Compound	Symmetry	System	Theory	Remark	Result
Nd3Sb20AsS8	P4/mmm	-	ML-r²SCAN+rVV10	-	bulk modulus 48.4 GPa
Y22Zn14Cu3Pd4O19	P3m1	-	ML-r²SCAN, quasi-harmonic to first order	-	mean linear thermal expansion at 300 K by r2SCAN 10.8 10⁻⁶/K
Ta2Co/N-terminated diamond(100)	-	-	ML-r²SCAN with HSE06 band edges	this method failed a lab check	electron barrier 3.42 eV
Sr2NiGe3	Fmmm	-	ML-r²SCAN	-	predicted band gap 0.00 eV
F-43m ZnSe(110) covered by P4_2/mnm MgF2(100)	-	-	ML-r²SCAN+rVV10	this method failed a lab check	work of separation 0.28 J/m²
As24S76 glass	-	-	ML-r²SCAN+D3	a learned potential made the glass	formation energy 0.00 eV/atom
Ir3As2O7	P2_1/c	(10-1) facet	ML-r²SCAN	-	work function 5.16 eV
C7H3Ir2Te6K	C2/c	-	ML-r²SCAN+rVV10	-	mean electron effective mass 0.72 electron masses